Rough figures, taken from calculations and perturbed at random

With approximate HSE, we obtain for an O–O defect pair (O_C–O_C) in 4H-silicon carbide (remark: O_C–O_C(+4) may not be converged) a transition level above valence band (+4/+2) of 1.47 eV.
With approximate HSE, we obtain for Si migration by the interstitial mechanism in WS2 (P63/mmc) (bulk 2H, charge 0) a migration barrier (within the (0 0 1) plane) of 0.34 eV.
Calculations on a Li–As defect pair (Li_Ga–As_N) in gallium(III) nitride with approximate HSE (remark: As_N–Li_Ga can rearrange into a lower defect) yield a transition level above valence band (+1/0) of 0.8 eV.
With approximate HSE, we obtain for a vacancy–Be defect pair (V_N–Be_B) in boron nitride (F-43m) (remark: v_N can rearrange into a lower defect) a binding energy (positive if they attract) (between neutral defects) of 6.01 eV.
Calculations on a Si–Al defect pair (Si_Ge–Al_Ge) in argutite (germanium oxide) with approximate HSE yield a binding energy (positive if they attract) (between neutral defects) of 0.63 eV.
With approximate HSE, we obtain for a vacancy–vacancy defect pair (V_W–V_Se) in 2H-tungsten diselenide (remark: a lower state of v_Se–v_W(-1) may be missing) a binding energy (positive if they attract) (v_Se(0) + v_W(-1) → v_Se–v_W(-1)) of 2.34 eV.
With approximate HSE, we obtain for an O–Hf defect pair (O_i–Hf_Y) in cubic yttrium(III) oxide (Ia-3) a transition level above valence band (+2/+1) of 0.69 eV.
Calculations on diffusion of interstitial He in aluminium oxide (C2/m) (θ-phase, q = 0) with approximate HSE yield a migration barrier (along [0 1 0]) of 0.71 eV.